Calculated results with some random noise added

θ-Al2O3 (C2/m), V_Al-mediated Hf_Al diffusion, charge state -2 by approximate DFT-r2SCAN -> migration barrier along [0 1 0] 2.4 eV
indium phosphide (InP), Mg_i migration, charge state +2 by approximate DFT-r2SCAN -> migration barrier in all three dimensions 1.31 eV